Within ML-r²SCAN+rVV10, Sr2ScInS5 (space group Cmc21) is found to have a vibrational zero-point energy of 34.7 meV per atom. Sr6Co2Te3O18 (space group P63mc) was studied in ML-r2SCAN, where its vibrational zero-point energy equals 61.3 meV per atom. Ti6Hg2O3 (space group P-3m1) was studied in ML-r2SCAN, where its vibrational zero-point energy equals 48.2 meV per atom. Within ML-r²SCAN+rVV10, Zr7P4 (space group P63/mmc) is found to have a vibrational zero-point energy of 40.0 meV per atom. Within ML-r2SCAN, Co6Cr5Si (space group Cmmm) is found to have a vibrational zero-point energy of 43.5 meV per atom. V3Cu (space group P4/mmm) was studied in ML-r2SCAN, where its vibrational zero-point energy equals 37.0 meV per atom. Within ML-r²SCAN+rVV10, Sr5P4 (space group Cmce) is found to have a vibrational zero-point energy of 29.3 meV per atom. Within ML-r²SCAN+U, InCr2F6 (space group C2) is found to have a vibrational zero-point energy of 46.8 meV per atom.